Estimates for ideal, clean interfaces

Within ML-predicted r2SCAN+rVV10, Cmcm Fe3Al2Si4(010) on Pm-3m Ni3Si(110) is found to have a W$_{sep}$ of 4.91 J m⁻².
Within ML-predicted r2SCAN+rVV10, a film of Fd-3m cobalt aluminate (100) on Pm-3m barium stannate (100) is found to have a W$_{sep}$ of 2.18 J m⁻².
Within ML-predicted r2SCAN+rVV10, a hafnium(0001)/germanium dioxide (110) (rutile type) stack (remark: this method failed a lab check: a work of adhesion's change between two substrates) is found to have a W$_{sep}$ of 3.16 J m⁻².
a film of P6$_3$/mmc PtSb(10-10) on Pmmn copper germanide (100) was studied in ML-predicted r2SCAN+rVV10, where its W$_{sep}$ equals 1.39 J m⁻².
Within ML-predicted r2SCAN+rVV10, a film of Im-3m molybdenum(111) on R-3m cadmium chloride (0001) (remark: this method failed a lab check: work of separation) is found to have a W$_{sep}$ of 0.61 J m⁻².
Fm-3m Pb(100) on P21/m Pt6Si5(001) was studied in ML-predicted r2SCAN+rVV10, where its W$_{sep}$ equals 1.89 J m⁻².
Within ML-predicted r2SCAN+rVV10, a film of I4/mcm Hf$_2$Ge(211) on R-3m Pt$_2$Te$_3$(0001) is found to have a W$_{sep}$ of 1.41 J m⁻².
a film of F-43m ScPdSb(100) on Pm-3m cesium bromide (110) was studied in ML-predicted r2SCAN+rVV10, where its W$_{sep}$ equals 0.56 J m⁻².
Within ML-predicted r2SCAN+rVV10, a film of Fm-3m gold(100) on Fm-3m iridium(100) is found to have a W$_{sep}$ of 3.47 J m⁻².
a film of Fm-3m cobalt(110) on P4$_2$/mnm CoGa$_3$(001) was studied in ML-predicted r2SCAN+rVV10, where its W$_{sep}$ equals 3.72 J m⁻².
Within ML-predicted r2SCAN+rVV10, a film of P6$_3$/mmc titanium aluminum carbide 312 (0001) on P-6m2 tantalum nitride (10-10) is found to have a W$_{sep}$ of 4.39 J m⁻².
a cobalt(0001)/anti-anatase-structured dimolybdenum nitride (001) stack was studied in ML-predicted r2SCAN+rVV10 (remark: this method has passed no lab check, and failed one on pairs that react), where its W$_{sep}$ equals 3.66 J m⁻².
Fm-3m Pt(111) on P4/mbm YB4(100) was studied in ML-predicted r2SCAN+rVV10, where its W$_{sep}$ equals 3.83 J m⁻².
Within ML-predicted r2SCAN+rVV10, a gallium(010)/B-type pentoxide-structured niobium pentoxide (110) stack (remark: this method failed a lab check: a work of adhesion's change between two substrates) is found to have a W$_{sep}$ of 0.89 J m⁻².
Within ML-predicted r2SCAN+rVV10, a film of Pnma nickel germanide (101) on R-3m cadmium chloride (0001) (remark: this method failed a lab check: work of separation) is found to have a W$_{sep}$ of 0.24 J m⁻².
Within ML-predicted r2SCAN+rVV10, Pm-3m NiAl(110) on Im-3m Nb(110) is found to have a W$_{sep}$ of 3.93 J m⁻².
a film of P6$_3$/mmc Ta$_4$AlC$_3$(0001) on F-43m gallium phosphide (110) was studied in ML-predicted r2SCAN+rVV10 (remark: this method failed a lab check: work of separation), where its W$_{sep}$ equals 3.04 J m⁻².
a film of P4/mmm titanium aluminide (110) on P4/mmm MnGa(001) was studied in ML-predicted r2SCAN+rVV10, where its W$_{sep}$ equals 4.15 J m⁻².
a film of F-43m beryllium telluride (110) on R-3m cadmium chloride (0001) was studied in ML-predicted r2SCAN+rVV10, where its W$_{sep}$ equals 0.17 J m⁻².
Within ML-predicted r2SCAN+rVV10, a film of I-42d CuBSe$_2$(101) on C2/c lanthanum niobate (010) is found to have a W$_{sep}$ of 0.66 J m⁻².
Within ML-predicted r2SCAN+rVV10, a film of Pm-3m ZrIr$_3$(100) on Pca2$_1$ Bi$_2$MoO$_6$(110) (remark: this method failed a lab check: work of separation) is found to have a W$_{sep}$ of 2.15 J m⁻².
a film of F-43m aluminum arsenide (111)A on Fd-3m silicon(111) was studied in ML-predicted r2SCAN+rVV10, where its W$_{sep}$ equals 1.85 J m⁻².
Within ML-predicted r2SCAN+rVV10, a film of I4$_1$/amd terbium phosphate (110) on R-3c indium fluoride (01-12) is found to have a W$_{sep}$ of 1.16 J m⁻².
Within ML-predicted r2SCAN+rVV10, a film of Fm-3m calcium fluoride (110) on Cmcm calcium sulfate (100) is found to have a W$_{sep}$ of 0.47 J m⁻².